Estimates, from a fitted model

Columns: ML-estimated refraction index; ML-estimated maximum zone-centre phonon frequency [cm⁻¹]; ML-estimated static dielectric constant ε(0)
LaCl0.3F2.7 | 1.61 443 12.0
Ca0.3325Mg0.0175Sr0.33Ba0.32F2 [Fm-3m] | 1.45 411 8.3
Cl1 O4 Sr1 | 1.56 1023 9.2
Cr2 Cs2 S7 | 2.36 494 8.3
Al0.75La0.25HO2 | 1.75 2365 11.1
Hf0.9Bi0.1O1.9 | 2.21 770 27.6
cubic Co2 Cs2 O12 W3 [P213, no. 198] | 1.86 985 8.1
Ba2 Cs4 Cu2 F14 Zn1 | 1.51 553 8.1
Ca1 Ge5 O18 Ti3 Zr3 | 2.40 793 77
Ba3 Cs1 Mg1 Sb3 | 3.10 227 16.0
Al1 H6 Na2 Rb1 | 1.74 1469 8.2
TeH8C2Cl6 | 1.71 2559 4.47
Mg2.93Fe0.07P2O8 | 1.54 1183 5.6
tetragonal PbTi0.41Si0.59O3 [P4mm, no. 99] | 2.21 1029 127
Rb2Mg2S2.92Se0.08O12 | 1.54 1291 6.0
Be2 Cs2 Li4 O5 | 1.69 898 9.3
Br1 Li1 O3 | 1.71 823 6.6
HgBr0.99Cl0.01 | 2.15 224 14.7
Mg2 Na2 O12 S3 | 1.54 1289 6.6
In5 O24 Y11 | 1.93 626 11.6
Mo2RbS8Sm | 2.54 500 10.9
cadmium metaniobate | 2.29 861 25.4
Ga1 H5 La1 N1 O9 P2 | 1.67 2565 8.0
orthorhombic BiSCl0.62I0.38 [Pnma, no. 62] | 3.04 306 45.0